According to ML-r²SCAN, LaPdSi<sub>3</sub> (No. 107) has an interband part of Im ε(ω) at a photon energy of 1 eV of 27.
At the ML-r²SCAN level, TaGaNiSi (No. 216) shows an interband part of Im ε(ω) at a photon energy of 1 eV of 34.
At the ML-r²SCAN level, CaYPd2In4 (Amm2) shows an interband part of Im ε(ω) at a photon energy of 1 eV of 29.
According to ML-r2SCAN+rVV10, Ti8C3N4 (C2/m) has an interband part of Im ε(ω) at a photon energy of 1 eV of 33.
According to ML-r²SCAN, BaMgRhY<sub>2</sub> (No. 123) has an interband part of Im ε(ω) at a photon energy of 1 eV of 25.
At the ML-r²SCAN level, Sr<sub>6</sub>RhPt (No. 43) shows an interband part of Im ε(ω) at a photon energy of 1 eV of 26.
At the ML-r²SCAN level, La<sub>8</sub>NGe<sub>2</sub> (No. 12) shows an interband part of Im ε(ω) at a photon energy of 1 eV of 39.
According to ML-r2SCAN+rVV10, Th<sub>2</sub>Te<sub>2</sub>Se (No. 164) has an interband part of Im ε(ω) at a photon energy of 1 eV of 10.
At the ML-r²SCAN level, Hf<sub>3</sub>Te (No. 63) shows an interband part of Im ε(ω) at a photon energy of 1 eV of 31.
According to ML-r²SCAN, Pa8Ti12GaB16Au3 (Amm2) has an interband part of Im ε(ω) at a photon energy of 1 eV of 38.
At the ML-r²SCAN level, CaOGa<sub>3</sub> (No. 119) shows an interband part of Im ε(ω) at a photon energy of 1 eV of 14.
According to ML-r²SCAN, Mo2FeSn (Fm-3m) has an interband part of Im ε(ω) at a photon energy of 1 eV of 42.
According to ML-r²SCAN, CrNiSb2 (P-3m1) has an interband part of Im ε(ω) at a photon energy of 1 eV of 35.
According to ML-r²SCAN, Y3Pd4Si2 (C2/m) has an interband part of Im ε(ω) at a photon energy of 1 eV of 37.
At the ML-r²SCAN level, RhFe8 (I4/mmm) shows an interband part of Im ε(ω) at a photon energy of 1 eV of 30.
According to ML-r²SCAN, Pd6ZnAl (P4/mmm) has an interband part of Im ε(ω) at a photon energy of 1 eV of 24.
At the ML-r²SCAN level, ScRhZnGa (F-43m) shows an interband part of Im ε(ω) at a photon energy of 1 eV of 15.
At the ML-r²SCAN level, Sr<sub>2</sub>AuSb<sub>2</sub> (No. 12) shows an interband part of Im ε(ω) at a photon energy of 1 eV of 7.
According to ML-r²SCAN, Sr12CaBi3Pd4Au12 (Pmmn) has an interband part of Im ε(ω) at a photon energy of 1 eV of 19.
At the ML-r²SCAN level, SrZrPt<sub>2</sub>Ga<sub>2</sub> (No. 164) shows an interband part of Im ε(ω) at a photon energy of 1 eV of 15.
At the ML-r²SCAN level, Y<sub>9</sub>Cr<sub>2</sub>Co<sub>3</sub>Rh<sub>3</sub>N<sub>4</sub> (No. 156) shows an interband part of Im ε(ω) at a photon energy of 1 eV of 29.
According to ML-r²SCAN, MoPd<sub>6</sub>Au (No. 123) has an interband part of Im ε(ω) at a photon energy of 1 eV of 67.
At the ML-r²SCAN level, CaPdZnGe<sub>2</sub> (No. 119) shows an interband part of Im ε(ω) at a photon energy of 1 eV of 17.
At the ML-r²SCAN level, VNiSi (No. 62) shows an interband part of Im ε(ω) at a photon energy of 1 eV of 33.